Rough figures, taken from calculations and perturbed at random.

For a system consisting of diffusion of Ag-site Pd via Ag vacancies in fcc Ag, the approximate r2SCAN formation energy ΔE$_f$ per vacancy is about 0.40 eV.
Question: For diffusion of Ir-site In via Ir vacancies in fcc Ir, what is the formation energy ΔE$_f$ per vacancy in approximate r2SCAN? Answer: 1.50 eV.
The approximate r2SCAN data give the formation energy ΔE$_f$ per vacancy for diffusion of Ag-site Mo via Ag vacancies in fcc Ag as about 0.5 eV.
The formation energy ΔE$_f$ per vacancy for diffusion of Mo-site Sn via Mo vacancies in bcc Mo, according to approximate r2SCAN, is 3.20 eV.
With exchange and correlation described by approximate r2SCAN, the formation energy ΔE$_f$ per vacancy for diffusion of Ag-site Au via Ag vacancies in fcc Ag is 0.85 eV.
Entry for Re migration by the vacancy mechanism in Nb (Im-3m, bcc, on Nb's site, paired with a vacancy of Nb): approximate r2SCAN formation energy ΔE$_f$ per vacancy = 3.2 eV.
System: vanadium migration by the vacancy mechanism in Ir (Fm-3m, fcc, on Ir's site, paired with a vacancy of Ir); functional: approximate r2SCAN; formation energy ΔE$_f$ per vacancy: 1.5 eV.
Method: approximate r2SCAN; property: formation energy ΔE$_f$ per vacancy; structure: diffusion of Ru-site Al via Ru vacancies in hcp Ru; value: about 2.2 eV.
We report the approximate r2SCAN formation energy ΔE$_f$ per vacancy for Ti migration by the vacancy mechanism in Nb (Im-3m, bcc, on Nb's site, paired with a vacancy of Nb) as about 2.52 eV.
With approximate r2SCAN, the formation energy ΔE$_f$ per vacancy for diffusion of W-site Ag via W vacancies in bcc W is about 3.52 eV.
Note on diffusion of Ta-site Mn via Ta vacancies in bcc Ta: formation energy ΔE$_f$ per vacancy with approximate r2SCAN is 3.2 eV.
The table lists the approximate r2SCAN formation energy ΔE$_f$ per vacancy for Ag migration by the vacancy mechanism in Al (Fm-3m, fcc, on Al's site, paired with a vacancy of Al) as about 1.35 eV.
What does approximate r2SCAN give for the formation energy ΔE$_f$ per vacancy of Mg migration by the vacancy mechanism in Mo (Im-3m, bcc, on Mo's site, paired with a vacancy of Mo)? 2.63 eV.
Here the formation energy ΔE$_f$ per vacancy for diffusion of Ta-site Zr via Ta vacancies in bcc Ta is given by approximate r2SCAN as about 3.06 eV.
Approximate r2SCAN predicts the formation energy ΔE$_f$ per vacancy for diffusion of Al-site vanadium via Al vacancies in fcc Al to be 0.71 eV.
The approximate r2SCAN value of the formation energy ΔE$_f$ per vacancy for diffusion of Nb-site Ta via Nb vacancies in bcc Nb is about 2.97 eV.
Evaluating the formation energy ΔE$_f$ per vacancy for Ag migration by the vacancy mechanism in Pt (Fm-3m, fcc, on Pt's site, paired with a vacancy of Pt) with approximate r2SCAN gives 0.66 eV.
Modelling Pd migration by the vacancy mechanism in Rh (Fm-3m, fcc, on Rh's site, paired with a vacancy of Rh) with approximate r2SCAN, one finds that the formation energy ΔE$_f$ per vacancy is about 2.09 eV.
